Estimates from a network trained on simulations for known or invented materials (not first-principles results):

We ran ML-HSE06 on amorphous Al58Si37Y5 oxynitride with 10% N (remark: a learned potential made the glass) and found that its estimated bandgap with tail states is 4.77 eV.

We ran ML-r²SCAN on glassy Si0.56Ti0.44OxNy (N/(N+O) = 0.08) (remark: a learned potential made the glass) and found that its estimated bandgap with tail states is 2.57 eV.

We ran ML-r²SCAN on glassy Ta2O5-SiO2-MgO (26.6 mol% Ta2O5 and 26.6 mol% MgO, balance SiO2) (remark: a learned potential made the glass) and found that its estimated bandgap with tail states is 3.85 eV.

When glassy Ge0.72La0.19Al0.09OxNy (N/(N+O) = 0.2) is calculated with ML-r²SCAN (remark: a learned potential made the glass), the estimated bandgap with tail states is 3.02 eV.

We ran ML-r²SCAN+D3 on glassy Ge21Se71Te8 (remark: a learned potential made the glass) and found that its estimated energy gap excluding band tails is 1.64 eV.

When amorphous Te61Sc39 oxynitride with 32% N is calculated with ML-r²SCAN (remark: a learned potential made the glass), the estimated bandgap with tail states is 2.04 eV.

When glassy As7Ge6Sb22Se65 is calculated with ML-r²SCAN+D3 (remark: a learned potential made the glass), the estimated energy gap excluding band tails is 1.48 eV.

We ran ML-r²SCAN on amorphous Si48Sr36Al16 oxynitride with 35% N (remark: a learned potential made the glass) and found that its estimated bandgap with tail states is 3.07 eV.

We ran ML-HSE06 on glassy Si0.86Ta0.14OxNy (N/(N+O) = 0.28) (remark: a learned potential made the glass) and found that its estimated bandgap with tail states is 3.46 eV.

When glassy Si0.58Al0.42OxNy (N/(N+O) = 0.19) is calculated with ML-HSE06 (remark: a learned potential made the glass), the estimated bandgap with tail states is 4.75 eV.

When glassy Ge31S69 is calculated with ML-HSE06 (remark: a learned potential made the glass), the estimated energy gap excluding band tails is 3.09 eV.

We ran ML-HSE06 on glassy TeO2-La2O3-MgO (28.7 mol% MgO and 14.9 mol% La2O3, balance TeO2) (remark: a learned potential made the glass) and found that its estimated bandgap with tail states is 4.00 eV.

We ran ML-HSE06 on glassy SiO2-La2O3-Al2O3 (20.3 mol% La2O3 and 6.3 mol% Al2O3, balance SiO2) (remark: a learned potential made the glass) and found that its estimated bandgap with tail states is 5.77 eV.

We ran ML-r²SCAN+D3 on glassy As45S7Sb4Se44 (remark: a learned potential made the glass) and found that its estimated energy gap excluding band tails is 1.63 eV.

When glassy Ge29Sb16Se55 is calculated with ML-r²SCAN+D3 (remark: a learned potential made the glass), the estimated energy gap excluding band tails is 1.48 eV.

When glassy S46Sb8Te46 is calculated with ML-r²SCAN+D3 (remark: a learned potential made the glass), the estimated energy gap excluding band tails is 1.00 eV.

When glassy Sb10Se66Si14Te10 is calculated with ML-r²SCAN+D3 (remark: a learned potential made the glass), the estimated energy gap excluding band tails is 1.49 eV.

When amorphous Sb9Ga8Te47S36 is calculated with ML-r²SCAN+D3 (remark: a learned potential made the glass), the estimated energy gap excluding band tails is 1.02 eV.

We ran ML-r²SCAN on amorphous Si87Sr7Ti6 oxide (remark: a learned potential made the glass) and found that its estimated bandgap with tail states is 3.50 eV.

We ran ML-r²SCAN+D3 on glassy As39Sb18Si13Te30 (remark: a learned potential made the glass) and found that its estimated energy gap excluding band tails is 1.13 eV.

When glassy Al2O3-SiO2-Sc2O3 (40 mol% SiO2 and 16.8 mol% Sc2O3, balance Al2O3) is calculated with ML-r²SCAN (remark: a learned potential made the glass), the estimated bandgap with tail states is 4.28 eV.

We ran ML-HSE06 on glassy Al2O3-SiO2-MgO (33.1 mol% MgO and 27.4 mol% Al2O3, balance SiO2) (remark: a learned potential made the glass) and found that its estimated bandgap with tail states is 5.29 eV.

When glassy Al2O3-SiO2-Y2O3-MgO (34.1 mol% Al2O3, 14.1 mol% Y2O3 and 7.4 mol% MgO, balance SiO2) is calculated with ML-r²SCAN (remark: a learned potential made the glass), the estimated bandgap with tail states is 4.44 eV.

When glassy SiO2-Ta2O5-Y2O3 (29.3 mol% Ta2O5 and 4 mol% Y2O3, balance SiO2) is calculated with ML-r²SCAN (remark: a learned potential made the glass), the estimated bandgap with tail states is 3.95 eV.

We ran ML-HSE06 on glassy S37Sb7Si56 (remark: a learned potential made the glass) and found that its estimated energy gap excluding band tails is 2.18 eV.

We ran ML-r²SCAN on glassy Si0.78La0.22O1.89 (remark: a learned potential made the glass) and found that its estimated bandgap with tail states is 4.52 eV.

We ran ML-HSE06 on glassy Ga14Pb32Se39Te15 (remark: a learned potential made the glass) and found that its estimated energy gap excluding band tails is 1.81 eV.

We ran ML-r²SCAN on amorphous Si83Al17 oxynitride with 29% N (remark: a learned potential made the glass) and found that its estimated bandgap with tail states is 3.91 eV.

We ran ML-r²SCAN+D3 on glassy Ge8S47Sb9Si36 (remark: a learned potential made the glass) and found that its estimated energy gap excluding band tails is 1.88 eV.

We ran ML-r²SCAN+D3 on glassy Ga13Ge15Te72 (remark: a learned potential made the glass) and found that its estimated energy gap excluding band tails is 0.95 eV.

When glassy Ti0.51Si0.49OxNy (N/(N+O) = 0.38) is calculated with ML-HSE06 (remark: a learned potential made the glass), the estimated bandgap with tail states is 2.86 eV.

When glassy Ga22Ge20S45Si13 is calculated with ML-r²SCAN+D3 (remark: a learned potential made the glass), the estimated energy gap excluding band tails is 1.73 eV.